Surrogate-model predictions

ML-predicted r2SCAN run on 3C-SiC, Y interstitial [+1] finished: hopping barrier for long-range diffusion = 1.82 eV